A fitted model's guesses for possibly hypothetical materials

rhenium [No. 194], isolated Rh solute atom; ML-DFT (r2SCAN); heat of solution from its element: -0.47 eV